According to an ML model of the study of a defect (r2SCAN+rVV10, against HSE06's band edges), a Ga-on-Al antisite defect (GaAl) in tetragonal AlGaSb2 (space group P-4m2, tetragonal) (remark: further charges may be stable) has an E_form (mid-gap Fermi level, growth conditions favoring the defect) of -0.02 eV.

At the ML-r2SCAN with HSE06 band edges level, Ga on Zn's site in ZnGeAs2 (space group I-42d) (in the growth that favours it most) (remark: further charges may be stable) shows a defect formation enthalpy with the Fermi energy at midgap of 0.35 eV.

According to an ML model of the study of a defect (r2SCAN+rVV10, against HSE06's band edges), Ni at an interstitial site (Ni_i) in tetragonal MgCdGe2As4 (space group I-4, tetragonal) (remark: further charges may be stable) has an E_form (mid-gap Fermi level, growth conditions favoring the defect) of 1.76 eV.

According to ML-r2SCAN+rVV10 with HSE06 band edges, a Be-on-Hg antisite defect (BeHg) in monoclinic Be2HgTe3 (space group Cc, monoclinic) (under the most favorable growth conditions for the defect) (remark: further charges may be stable) has a defect formation enthalpy with the Fermi energy at midgap of 0.07 eV.

At the ML model of the study of a defect (r2SCAN+rVV10, against HSE06's band edges) level, As at an interstitial site (As_i) in monoclinic Ba2Cu2S3 (space group C2/m, monoclinic) (remark: further charges may be stable) shows an E_form (mid-gap Fermi level, growth conditions favoring the defect) of 1.86 eV.

According to ML-r2SCAN with HSE06 band edges, a vacancy on the O sublattice (VO) in orthorhombic Ca3SrO4 (space group Cmmm, orthorhombic) (under the most favorable growth conditions for the defect) (remark: further charges may be stable) has a defect formation enthalpy with the Fermi energy at midgap of -0.30 eV.

At the ML-r2SCAN+rVV10 with HSE06 band edges level, a vacancy on the O sublattice (VO) in rhombohedral Bi6SeO12 (space group R-3, rhombohedral) (under the most favorable growth conditions for the defect) (remark: further charges may be stable) shows a defect formation enthalpy with the Fermi energy at midgap of 0.74 eV.

According to ML-r2SCAN+rVV10 with HSE06 band edges, Al at an interstitial site (Al_i) in rhombohedral HgIn4As4Se (space group R3m, rhombohedral) (under the most favorable growth conditions for the defect) (remark: further charges may be stable) has a defect formation enthalpy with the Fermi energy at midgap of 1.71 eV.